Surrogate-model predictions for known or invented materials.

At the ML-r2SCAN level, a neutral missing O atom (VO) in B2 Cd1 O6 Pb2 (space group C2/c, monoclinic) (O-rich chemical potentials) shows a defect formation energy of 4.86 eV.
According to ML-r2SCAN, a neutral O vacancy in AuGaWMnO8 (space group P2) (O-rich) has a defect formation energy of 1.98 eV.